Estimates, from a fitted model

# ML-estimated fundamental band gap [electron-volts]; ML-estimated Debye θ [K]
NiPbC10S2N8: 3.62, 230
Ge3Ir2: 0.59, 259
Rb2SnF6: 7.62, 218
KZn2I2BO3: 5.39, 193
tetragonal Cu1.6Cs0.05Zn1.2Sn0.98S4 [I-4, tetragonal]: 1.51, 300
ErLiS1.98O0.02: 3.57, 313
NaTa3(WO6)2: 2.02, 418
cesium mercury dysprosium selenide CsHgDySe3: 2.46, 151